Compound, Method, Remark, Dielectric constant κ (static)
amorphous W₂₃.₃Si₂.₃O₇₄.₄, ML-DFT-r2SCAN, a learned potential made the glass, 11
amorphous Si72Zr28 oxide, ML-DFT-r2SCAN, a learned potential made the glass, 6.5
amorphous Si70Ba30 oxynitride with 50% N, ML-DFT-r2SCAN, a learned potential made the glass, 10
"amorphous silver-tin-selenium (35 at.% Ag, 30 at.% Sn and 35 at.% Se)", ML-DFT-r2SCAN, a learned potential made the glass, 28
amorphous Si₁₉.₈B₆.₅Y₅.₄Al₄.₃O₆₄, ML-DFT-r2SCAN, a learned potential made the glass, 5.9
amorphous Zr₃₂.₈Al₂.₅O₅₅.₇N₉.₁, ML-DFT-r2SCAN, a learned potential made the glass, 25
amorphous Zn₂₅.₇In₁₄Al₅.₄O₅₄.₉, ML-DFT-r2SCAN, a learned potential made the glass, 13
amorphous Al₃₂.₈La₇.₂O₆₀, ML-DFT-r2SCAN, a learned potential made the glass, 12
"amorphous arsenic-selenium-sulfur (9 at.% As, 10 at.% Se and 81 at.% S)", ML-DFT-r2SCAN, a learned potential made the glass, 5.4
"amorphous gallium-antimony-tellurium (17 at.% Ga, 27 at.% Sb and 56 at.% Te)", ML-DFT-r2SCAN, a learned potential made the glass, 31
amorphous P₁₉.₅Si₁₀.₅O₆₉.₉, ML-DFT-r2SCAN, a learned potential made the glass, 4.6
"amorphous germanium-silicon-tellurium-selenium (27 at.% Ge, 18 at.% Si, 31 at.% Te and 24 at.% Se)", ML-DFT-r2SCAN, a learned potential made the glass, 15